# Machine-learning estimates for real and hypothetical materials (not calculations)

When Ba<sub>2</sub>NiSbN in P4/mmm, No. 123 is calculated with ML-r²SCAN+rVV10, the reflectivity at 650 nm is 44.7 %.
We ran ML-r²SCAN on Sc<sub>3</sub>RhGa<sub>2</sub>CdSn<sub>2</sub> in Amm2, No. 38 and found that its reflectivity at 650 nm is 51.1 %.
We ran ML-r²SCAN on MoV<sub>2</sub>Si<sub>6</sub> in P6/mmm, No. 191 and found that its reflectivity at 650 nm is 49.9 %.
When Ca<sub>2</sub>In<sub>7</sub>P<sub>5</sub>N in P-6m2, No. 187 is calculated with ML-r²SCAN+rVV10, the reflectivity at 650 nm is 30.8 %.
We ran ML-r²SCAN on ErLi<sub>2</sub> in Fm-3m, No. 225 and found that its reflectivity at 650 nm is 69.5 %.
When NiMn2Pt in P4/mmm is calculated with ML-r²SCAN, the reflectivity at 650 nm is 59.9 %.
We ran ML-r²SCAN on Y<sub>3</sub>BiSb<sub>2</sub> in Immm, No. 71 and found that its reflectivity at 650 nm is 40.5 %.
When La<sub>2</sub>C in P-3m1, No. 164 is calculated with ML-r²SCAN+rVV10, the reflectivity at 650 nm is 42.3 %.
When ordered Hf<sub>0.5</sub>Zr<sub>1.5</sub>CTe in P3m1, No. 156 is calculated with ML-r²SCAN, the reflectivity at 650 nm is 48.9 %.
We ran ML-r²SCAN on Al<sub>3</sub>Ti (titanium trialuminide) in Fm-3m, No. 225 and found that its reflectivity at 650 nm is 55.2 %.
When Ho2OsAl3 in P63/mmc is calculated with ML-r²SCAN, the reflectivity at 650 nm is 51.6 %.
When ordered Hf<sub>0.5</sub>Zr<sub>0.5</sub>CuP<sub>2</sub> in P4mm, No. 99 is calculated with ML-r²SCAN, the reflectivity at 650 nm is 53.4 %.